ML estimates for known or invented materials (not calculations):

ML-r2SCAN+rVV10 run on Y3SbSe (Pnma, orthorhombic) (remark: without LO-TO splitting) finished: highest-frequency Γ mode without LO–TO splitting = 217 cm^-1
ML-r2SCAN+U run on Ti3V2O11 (C2/c, monoclinic) (remark: without LO-TO splitting) finished: highest-frequency Γ mode without LO–TO splitting = 973 cm^-1